* YPd3/AlGaN2(10-10): ML-r2SCAN with HSE06 band edges (remark: this method failed a lab check) electron barrier 1.99 eV
* LaPd5/diamond(001): ML-r2SCAN with HSE06 band edges (remark: this method failed a lab check) electron barrier 4.22 eV
* TiRe/GaN(0001): ML-r2SCAN with HSE06 band edges (remark: this method failed a lab check) electron barrier 0.30 eV
* ScB12/O-terminated diamond(110): ML-r2SCAN with HSE06 band edges (remark: this method failed a lab check) electron barrier 3.07 eV
* PdGa/H-terminated diamond(110): ML-r2SCAN with HSE06 band edges (remark: this method failed a lab check) electron barrier 4.91 eV
* Cr/Ge(110): ML-r2SCAN with HSE06 band edges (remark: this method failed a lab check) electron barrier 0.46 eV
* AgZn/AlN(10-10): ML-r2SCAN with HSE06 band edges (remark: this method failed a lab check) electron barrier 2.88 eV
* ScIr2/Si(110): ML-r2SCAN with HSE06 band edges (remark: this method failed a lab check) electron barrier 0.54 eV
* ZrZn2/Si(110): ML-r2SCAN with HSE06 band edges (remark: this method failed a lab check) electron barrier 0.32 eV
* Nb3Sb/AlGaN2(10-10): ML-r2SCAN with HSE06 band edges (remark: this method failed a lab check) electron barrier 1.75 eV
* NiSi2 on ZnO(10-10): ML-r2SCAN with HSE06 band edges (remark: this method failed a lab check) electron barrier -0.12 eV
* Hf on AlGaN2(0001): ML-r2SCAN with HSE06 band edges (remark: this method failed a lab check) electron barrier 1.37 eV
* Zr5Ge3/diamond(111): ML-r2SCAN with HSE06 band edges (remark: this method failed a lab check) electron barrier 4.00 eV
* Sc/GaN(0001): ML-r2SCAN with HSE06 band edges (remark: this method failed a lab check) electron barrier 1.24 eV
* ZrRu/Si(110): ML-r2SCAN with HSE06 band edges (remark: this method failed a lab check) electron barrier 0.37 eV
* TaB2/GaN(10-10): ML-r2SCAN with HSE06 band edges (remark: this method failed a lab check) electron barrier 0.62 eV
* CrB/Cd2SeTe(001): ML-r2SCAN with HSE06 band edges (remark: this method failed a lab check) electron barrier -0.01 eV
* ScCu2Ga on AlGaAs2(001): ML-r2SCAN with HSE06 band edges (remark: this method failed a lab check) electron barrier 0.59 eV
* Ta2C on GaAs(001): ML-r2SCAN with HSE06 band edges (remark: this method failed a lab check) electron barrier 0.48 eV
* VAu2 on InAlAs2(110): ML-r2SCAN with HSE06 band edges (remark: this method failed a lab check) electron barrier 0.66 eV
* Sr5Ge3/β-Ga2O3(001): ML-r2SCAN with HSE06 band edges (remark: this method failed a lab check) electron barrier 0.05 eV
* ErAu/GaAs(110): ML-r2SCAN with HSE06 band edges (remark: this method failed a lab check; 4f levels left out) electron barrier 0.46 eV
* NbPt2 on CdS(000-1): ML-r2SCAN with HSE06 band edges (remark: this method failed a lab check) electron barrier 0.54 eV
* YSe on Si(111): ML-r2SCAN with HSE06 band edges (remark: this method failed a lab check) electron barrier 0.51 eV
* CaAu5/Ge(110): ML-r2SCAN with HSE06 band edges (remark: this method failed a lab check) electron barrier 0.61 eV
* YGa/N-terminated diamond(001): ML-r2SCAN with HSE06 band edges (remark: this method failed a lab check) electron barrier 3.43 eV
* Ti2Ga/Ge(001): ML-r2SCAN with HSE06 band edges (remark: this method failed a lab check) electron barrier 0.49 eV
* PdCu/InP(001): ML-r2SCAN with HSE06 band edges (remark: this method failed a lab check) electron barrier 0.38 eV
* YPd3/Si(001), with Al segregation: ML-r2SCAN with HSE06 band edges (remark: this method failed a lab check) electron barrier 0.54 eV
* Yb/α-Ga2O3(0001): ML-r2SCAN with HSE06 band edges (remark: this method failed a lab check) electron barrier -0.08 eV
* Ta2Ni/SiGe(001): ML-r2SCAN with HSE06 band edges (remark: this method failed a lab check) electron barrier 0.64 eV
* MoNi4 on GaN(0001): ML-r2SCAN with HSE06 band edges (remark: this method failed a lab check) electron barrier 1.17 eV